amorphous Fe42B27Ta31 | ML-r2SCAN meta-GGA (remark: a learned potential made the glass) | ρ: 11.52 g cm⁻³
a-Sb52Se19Te29 | ML-r2SCAN+rVV10 (remark: a learned potential made the glass) | ρ: 5.79 g cm⁻³
a-Bi0.44Ta0.44Hf0.12O2 | ML-r2SCAN+rVV10 (remark: a learned potential made the glass) | ρ: 8.45 g cm⁻³
a-Ge24Sb18Se58 | ML-r2SCAN+rVV10 (remark: a learned potential made the glass) | ρ: 4.80 g cm⁻³
a-Se89Y11 | ML-r2SCAN+rVV10 (remark: a learned potential made the glass) | ρ: 4.42 g cm⁻³
a-Si0.46W0.31In0.23O2.195 | ML-r2SCAN+rVV10 (remark: a learned potential made the glass) | ρ: 4.40 g cm⁻³
a-La0.62Si0.38OxNy (N/(N+O) = 0.4) | ML-r2SCAN+rVV10 (remark: a learned potential made the glass) | ρ: 5.36 g cm⁻³
a-Si0.71Al0.13Zr0.09Ti0.07OxNy (N/(N+O) = 0.38) | ML-r2SCAN+rVV10 (remark: a learned potential made the glass) | ρ: 3.08 g cm⁻³
a-Ge32Sb10Se58 | ML-r2SCAN+rVV10 (remark: a learned potential made the glass) | ρ: 4.69 g cm⁻³
a-Sn0.7Zn0.15Ge0.15O1.85 | ML-r2SCAN+rVV10 (remark: a learned potential made the glass) | ρ: 6.18 g cm⁻³
a-Zr0.61Si0.31Hf0.08O2 | ML-r2SCAN+rVV10 (remark: a learned potential made the glass) | ρ: 4.80 g cm⁻³
a-Ge35Sb25Se40 | ML-r2SCAN+rVV10 (remark: a learned potential made the glass) | ρ: 5.15 g cm⁻³